ML estimates for materials that may not exist.

With ML-r2SCAN on a learned potential's paths, we obtain for Ca diffusion via vacancies in CaTeO4 (I4_1/a) (ion charge: 2, path: the easiest) a migration energy ΔE_m of 2.01 eV.
Calculations on Ag migration by the vacancy mechanism in Ag2B2SeTe3 (P1) (charge: 1, path: the easiest) with ML-HSE06 on a learned potential's paths yield a migration energy ΔE_m of 0.29 eV.
Calculations on Be interstitial migration in Be2Ge2AsP3 (C2) (ion charge: 2, path: the easiest) with ML-r2SCAN on a learned potential's paths yield a migration energy ΔE_m of 0.50 eV.
Calculations on Co migration by the vacancy mechanism in Co (Fm-3m) (path: the easiest) with ML-r2SCAN on a learned potential's paths yield a migration energy ΔE_m of 1.10 eV.
With ML-HSE06 on a learned potential's paths, we obtain for Ca migration by the interstitial mechanism in CaGa2O4 (P21) (charge: 2, path: the easiest) a migration energy ΔE_m of 0.74 eV.
Calculations on Mg diffusion via vacancies in Ga3CdMg2Te3S5 (P-1) (ion charge: 1, path: the easiest) with ML-r2SCAN on a learned potential's paths yield a migration energy ΔE_m of 0.97 eV.
With ML-r2SCAN on a learned potential's paths, we obtain for Se diffusion via vacancies in Mg3SeO6 (R-3) (ion charge: 3, path: the easiest) a migration energy ΔE_m of 2.44 eV.
Calculations on Br interstitial migration in KAs4O6Br (P6/mmm) (ion charge: 2, path: the easiest) with ML-r2SCAN on a learned potential's paths yield a migration energy ΔE_m of 0.40 eV.
Calculations on Tl diffusion via vacancies in IrTl6O12 (R-3) (ion charge: 3, path: the easiest) with ML-r2SCAN on a learned potential's paths yield a migration energy ΔE_m of 1.42 eV.
With ML-r2SCAN+rVV10 on a learned potential's paths, we obtain for Mg interstitial migration in BeMgS2 (Pmc2_1) (ion charge: 2, path: the easiest) a migration energy ΔE_m of 0.59 eV.
Calculations on Se diffusion via vacancies in Au3Se4 (R-3) (path: the easiest) with ML-r2SCAN on a learned potential's paths yield a migration energy ΔE_m of 0.91 eV.
Calculations on N diffusion via vacancies in CrCoN2 (C2) (path: the easiest) with ML-r2SCAN on a learned potential's paths yield a migration energy ΔE_m of 1.40 eV.